Learned estimates of DFT results (not simulated directly)

ML-r2SCAN with HSE06 band edges predicts that the Li<sub>Cd</sub> defect in CdSiAsP in Cc, monoclinic (remark: further charges may be stable) has a charge-state transition level (0/−) referenced to the VBM of 0.00 eV. ML-DFT-HSE06 gives Al on Ti's site in Mg2Ti3O8 in P63mc (remark: further charges may be stable) a charge-state transition level (0/−) referenced to the VBM of 1.09 eV.